Approximate values: calculated results with some random noise added.

Approximate HSE06 hybrid DFT puts the relative energy E_rel on an interior Ge lattice site (main interface site taken as zero) for substitutional Pb on Ge or Si sites at the Ge/Si0.25Ge0.75(001) interface (sheet concentration of 1.59×10¹⁴ atoms/cm²) (remark: the alloy is an ordered stand-in) at 0.0 eV.
Density functional theory with approximate HSE06 hybrid DFT puts the ΔE (main interface site → interstitial site in bulk GaAs) for Cl as an interstitial at the interface of Al0.5Ga0.5As on GaAs(001) (1.56×10¹⁴ per cm²) at 0.29 eV.
Checked the approximate r2SCAN meta-GGA energy change on moving the impurity from the main interface site to the Ga site in the second atomic layer of GaAs for a substitutional Sn impurity (Al or Ga site) at the AlAs/GaAs(001) interface (sheet concentration of 1.56×10¹⁴ atoms/cm²) and got 0.09 eV.
In the case of Cl as an interstitial at the interface of Ge on Si(111) (1.95×10¹⁴ per cm²) (remark: another sort of site lies lower), the energy on the substitutional site in the first atomic layer of Ge relative to the main interface site from approximate r2SCAN meta-GGA is -0.5 eV.
The approximate r2SCAN meta-GGA prediction for the ΔE vs. main interface site (Ga site, In0.5Ga0.5As atomic layer 4) of Fe replacing Al, Ga or In at the interface of In0.5Al0.5As grown on (001) In0.5Ga0.5As (sheet concentration of 1.44×10¹⁴ atoms/cm²) is about -0.06 eV.
Q: What is the approximate HSE06 hybrid DFT energy change on moving the impurity from the main interface site to the Al site in the second atomic layer of AlN for a substitutional Sc impurity (Al or Ga site) at the AlN/GaN(0001) interface (sheet concentration of 2.85×10¹⁴ atoms/cm²)? A: about 0.0 eV.
The energy change on moving the impurity from the main interface site to the Ga site in the second atomic layer of In0.5Ga0.5As for Zn replacing Al, Ga or In at the interface of In0.5Al0.5As grown on (001) In0.5Ga0.5As (sheet concentration of 1.44×10¹⁴ atoms/cm²), according to approximate r2SCAN meta-GGA, is about 0.04 eV.
Evaluating the energy for Si-site substitution in the third atomic layer of Si with respect to the main interfacial site for substitutional N on Ge or Si sites at the Si0.5Ge0.5/Si(110) interface (sheet concentration of 1.19×10¹⁴ atoms/cm²) (remark: another sort of site lies lower; the alloy is an ordered stand-in) with approximate r2SCAN meta-GGA gives 0.28 eV.
Q: What is the approximate HSE06 hybrid DFT E(interstitial at interface) − E(main interface site) for Cl as an interstitial at the interface of Al0.25Ga0.75As on GaAs(001) (1.56×10¹⁴ per cm²)? A: 0.00 eV.
Result for substitutional C on Ge or Si sites at the Si0.75Ge0.25/Si(110) interface (sheet concentration of 1.19×10¹⁴ atoms/cm²) (remark: the alloy is an ordered stand-in), approximate r2SCAN meta-GGA level, site energy when replacing silicon in the interior of Si0.75Ge0.25, with the main interface site taken as zero: 0.11 eV.
Here the E(interstitial at interface) − E(main interface site) for Li as an interstitial at the interface of Ge on Si(111) (1.95×10¹⁴ per cm²) is given by approximate r2SCAN meta-GGA as 0.01 eV.
